# Predictions of a model fitted to DFT for known or invented materials

[ML-r2SCAN] H6SiC3ONF5 (Pnma): equivalent Debye temperature for the first phonon frequency moment = 1820 K
[ML-r2SCAN] LiO2 (Pnnm): equivalent Debye temperature for the first phonon frequency moment = 748 K
[ML-r2SCAN] CaAu4P2 (P42/mnm): equivalent Debye temperature for the first phonon frequency moment = 264 K
[ML-r2SCAN+rVV10] ScTaO3S (P-1): equivalent Debye temperature for the first phonon frequency moment = 658 K